Estimates for ideal, clean interfaces

a film of MoSi2(001) on Ti(0001) was studied in ML-r2SCAN+rVV10, where its work of separation per unit area equals 4.6 J/m^2.
Within ML-r2SCAN+rVV10, P63/mcm Hf5Al3N(10-10) on Pna21 BiInO3(100) (remark: this method failed a lab check: work of separation) is found to have a work of separation per unit area of 3.3 J/m^2.